## InAl2As3 in Cc
ML-DD-RSH-CAM with spin-orbit coupling results
estimated Eg: 2.06 eV

## CaAgP in Pnma
ML-r2SCAN results
electron effective mass: 0.274 mₑ

## Ta24Nb7SiAs14C21 in P3m1
ML-r2SCAN results
formation enthalpy: -0.63 eV atom⁻¹

## C16H12Mn3Ge2O16 in P-1
ML-r2SCAN+rVV10 results
B0: 31.5 GPa

## La9Co5O19 in P4_1
ML-r2SCAN+U results
electron effective mass: 3.7 mₑ

## NaSeO2Cl in P2_1
ML-r2SCAN results
electron effective mass: 1.86 mₑ

## AlAs/GaP heterojunction on a (001) Al0.375Ga0.625P substrate
ML-HSE06 + SOC results
remark: this method failed a lab check
VBM of AlAs relative to GaP: 0.10 eV

## Ga4Fe3Ni9 in I-42m
ML-r2SCAN results
modulus of rigidity: 64 GPa

## C28H28N2NiO2S4 in P-1, H-site Al, in the growth regime where the defect forms most readily
ML-r2SCAN with HSE06 band edges results
remark: further charges may be stable
defect formation energy E^f for a mid-gap Fermi level: 4.67 eV

## 1L ZrS3/Nb2CS2
ML-r2SCAN+rVV10 results
unrelaxed interfacial cleavage energy: 0.29 J/m2

## Sr6YFe(BO3)6 in R-3
ML-r2SCAN results
remark: without LO-TO splitting
maximum zone-center phonon frequency (no LO-TO splitting): 1342 cm⁻¹

## Sc4BBr6 in Pbam, (010) surface
ML-r2SCAN+rVV10 results
surface energy σ: 0.17 J/m2

## BaSi7N10 in R3m, Zn on Si's site, in the growth that favours it most
ML-r2SCAN with HSE06 band edges results
remark: further charges may be stable
defect formation energy E^f for a mid-gap Fermi level: 2.05 eV

## palladium dioxide in P6_3mc
ML-HSE06 results
electronic contribution to the dielectric constant: 8.01

## CaZnAsF in P4/nmm
ML-r2SCAN results
formation enthalpy: -2.08 eV atom⁻¹

## HfZr5C5 in C2/m
ML-r2SCAN results
room-temperature resistivity: 27.4 μΩ-cm

## amorphous Si26Te46S28
ML-r2SCAN+rVV10 results
remark: a learned potential made the glass
elastic modulus: 14.1 GPa

## Sr3ZnAl4O10 in Pca2_1, O-site Ga
an ML model of the study of a defect (r2SCAN, against HSE06's band edges) results
remark: further charges may be stable
energy of formation of the defect with the Fermi energy at the gap centre, in the growth limit that favours it: 3.68 eV

## dysprosium oxysulfate in C2/c, O-site Sb
ML-r2SCAN with HSE06 band edges results
remark: further charges may be stable; 4f levels left out
acceptor ionization energy (-1/0): 3.68 eV

## amorphous B50Au39P11
ML-r2SCAN results
remark: a learned potential made the glass
formation energy: 0.09 eV atom⁻¹

## Mg3Ta2Nb12Al2O41 in Cc, neutral O vacancy, O-rich
ML-r2SCAN results
ΔEf: 5.00 eV

## BaSiN2 in Cmce, N-site C, in the growth regime where the defect forms most readily
ML-r2SCAN with HSE06 band edges results
remark: further charges may be stable
defect formation energy E^f for a mid-gap Fermi level: 1.13 eV

## non-crystalline tungsten indium oxide (W0.72In0.28O2.58)
ML-r2SCAN+rVV10 results
remark: a learned potential made the glass
density (d): 5.86 g/cm^3

## Zr3AlO in Pm-3m, (110) surface plane
ML-PBEsol results
surface energy σ: 1.71 J/m2

## La2In2Sn3 in C2/m
ML-r2SCAN, quasi-harmonic to first order results
αV/3 at 300 K (r2SCAN): 14.7 ×10⁻⁶ K⁻¹

## 1L PdS2/RhTe2
ML-r2SCAN+rVV10 with HSE06 band edges results
remark: this method failed a lab check
n-type barrier height: 0.96 eV

## film of MnSi on Ga2AsP(001)
ML-r2SCAN with HSE06 band edges results
remark: this method failed a lab check
n-type barrier height: 1.07 eV

## Zn4MnOSe4 in P4_2/mnm
ML-r2SCAN results
effective mass (holes): 1.24 mₑ

## C10H10ClN3O2S in P-1
ML-r2SCAN, quasi-harmonic to first order results
αV/3 at 300 K (r2SCAN): 22.2 ×10⁻⁶ K⁻¹

## rock-salt NaI(110)/rhombohedral GeTe(11-20)
ML-r2SCAN+rVV10 results
remark: this method failed a lab check
work of separation: 0.32 J/m2

## non-crystalline ScGeOx (Sc:Ge = 86:14)
ML-r2SCAN+rVV10 results
remark: a learned potential made the glass
elastic modulus: 130 GPa

## P4/nmm LaOF(001) on P63mc ZnO(10-10)
ML-r2SCAN+rVV10 with HSE06 band edges results
VBM of LaOF relative to ZnO: -0.21 eV